Rough figures, taken from calculations and perturbed at random

Q: What does approximate HSE06 give for a complex of Cl replacing an O atom and a V_O vacancy in cuprite Cu2O?
A: The reaction energy gain for Cl_O(+1) + v_O(0) → Cl_O–v_O(+1) is 0.36 eV.

Task: estimate the approximate r2SCAN result for Ga migration by the interstitial mechanism in AlAs (space group F-43m) (zinc-blende, charge +1).
Answer: hopping barrier for long-range diffusion (in all three dimensions) 1.31 eV

Task: estimate the approximate HSE06 result for the Si monovacancy paired with one P atom in place of a host Si atom at nearest-neighbour distance in beta-Si3N4 (remark: P_Si–v_Si(-5) may not be converged; P_Si–v_Si can rearrange into a lower defect; v_Si(-4) may not be converged; v_Si can rearrange into a lower defect).
Answer: energy gain upon P_Si(-1) + v_Si(-4) → P_Si–v_Si(-5) -0.12 eV

Task: estimate the approximate r2SCAN result for interstitially diffusing Sn with charge 0 in zinc-blende ZnS (remark: The lowest form's or the saddle's largest moves, in the smaller cell and then in HSE06, add up to over 0.8 Å, so HSE06's value is less sure).
Answer: energy barrier for diffusion (excluding formation) (in all three dimensions) 0.65 eV

Task: estimate the approximate HSE06 result for N substituting for O next to Y replacing a Hf atom in HfSiO4 (space group I41/amd) (remark: N_O–Y_Hf(+4) may not be converged; the host may rearrange around N_O–Y_Hf(+4); N_O(+5) may not be converged; the host may rearrange around N_O(+5)).
Answer: binding energy (positive if they attract) (N_O(+5) + Y_Hf(-1) → N_O–Y_Hf(+4)) 2.26 eV

Task: estimate the approximate HSE06 result for the nearest-neighbour pair of Si on the Y sublattice and a vacancy on the O sublattice in bixbyite Y2O3.
Answer: binding energy of the pair in charge state +1 1.02 eV

Task: estimate the approximate HSE06 result for the Sr_La-V_O pair in rhombohedral LaAlO3.
Answer: binding energy (positive if they attract) (Sr_La(-1) + v_O(+2) → Sr_La–v_O(+1)) 0.02 eV

Task: estimate the approximate HSE06 result for Ba substituting for Hf next to W at a Hf site in baddeleyite-type HfO2.
Answer: binding energy of the pair in charge state +1 0.57 eV

Task: estimate the approximate HSE06 result for a complex of Cd substituting for Ga and a single Ca atom replacing Ga at nearest-neighbour separation in wurtzite GaN (space group P63mc).
Answer: binding energy for Ca_Ga(0) + Cd_Ga(0) → Ca_Ga–Cd_Ga(0) 0.41 eV

Task: estimate the approximate HSE06 result for a complex of substitutional oxygen on the fluorine sublattice and a fluorine vacancy in fluorite CaF2.
Answer: energy lowering upon pairing, O_F(-1) + v_F(-1) → O_F–v_F(-2) -0.19 eV

Q: What does approximate r2SCAN give for Fe interstitial carrying total charge +1 in C (diamond-cubic, unpaired electrons: 1)?
A: The migration barrier (in all three dimensions) is 1.33 eV.

Q: What does approximate HSE06 give for C at an O site next to C in place of one O atom in monoclinic ZrO2 (remark: a level of C_O–C_O may be missing)?
A: The energy lowering upon pairing, C_O(+1) + C_O(+3) → C_O–C_O(+4) is 4.41 eV.

Q: What does approximate HSE06 give for B substituting for Si immediately neighbouring N on the O sublattice in α-quartz SiO2 (space group P3221)?
A: The E_C − ε(+1/0) is 5.1 eV.

Task: estimate the approximate HSE06 result for a Ga_Al substitution beside substitutional Cl on the O sublattice in α-Al2O3 (remark: some electrons of Ga_Al(-2) may be the host's own).
Answer: binding energy (positive if they attract) (Cl_O(+1) + Ga_Al(-2) → Cl_O–Ga_Al(-1)) 2.02 eV

Task: estimate the approximate HSE06 result for C on the O site in hexagonal La2O3 (space group P-3m1) (remark: the host may rearrange around C_O(+6); C_O(+6) may not be converged; the host may rearrange around C_O(+4)).
Answer: location of ε(+6/+4) above the valence band edge 2.62 eV

Task: estimate the approximate r2SCAN result for Sb on interstitial sites in charge state +1 in BN (hexagonal, unpaired electrons: 2).
Answer: rate-limiting migration barrier (within the (0 0 1) plane) 0.43 eV

Task: estimate the approximate HSE06 result for the Cd_Ga-V_P pair in zinc-blende GaP (space group F-43m) (remark: v_P can rearrange into a lower defect).
Answer: complex binding energy, Cd_Ga(-1) + v_P(-1) → Cd_Ga–v_P(-2) 0.53 eV

Task: estimate the approximate HSE06 result for a nearest-neighbor pair of interstitial H and a Zn vacancy in zinc-blende ZnSe.
Answer: E_B (neutral) 3.11 eV

Q: What does approximate HSE06 give for a complex of the Sn-on-In substitution and F on the O sublattice at nearest-neighbour separation in InGaZnO4 (space group P2/m) (an ordered alloy)?
A: The binding energy (positive if they attract) (between neutral defects) is -0.61 eV.

Task: estimate the approximate HSE06 result for a Si atom occupying a Sb site paired with a V_Ga vacancy in zinc-blende GaSb (remark: Si_Sb–v_Ga can rearrange into a lower defect).
Answer: -1/-2 level relative to the VBM 0.04 eV

Q: What does approximate r2SCAN give for the Ge_Co-V_Co pair in Co (space group P63/mmc) (hcp)?
A: The activation energy for migration (in all three dimensions) is 0.41 eV.

Q: What does approximate HSE06 give for Ge at a site normally held by Ga with one Zn atom in place of a host Ga atom as its nearest neighbour in monoclinic Ga2O3?
A: The binding energy for all-neutral constituents is 3.71 eV.

Task: estimate the approximate HSE06 result for a vacant In site next to O occupying one P site in zinc-blende InP (remark: O_P–v_In(+4) can rearrange into a lower defect; the host may rearrange around O_P–v_In(+4); O_P–v_In(+2) can rearrange into a lower defect; O_P–v_In can rearrange into a lower defect; the host may rearrange around O_P–v_In(+2); at or just beyond a band edge in HSE06).
Answer: distance of the +4/+2 level below the conduction band 1.45 eV

Q: What does approximate r2SCAN give for vacancy-mediated Ge diffusion in Nb (space group Im-3m) (bcc, on Nb's site, paired with a vacancy of Nb)?
A: The migration enthalpy (in all three dimensions) is 0.37 eV.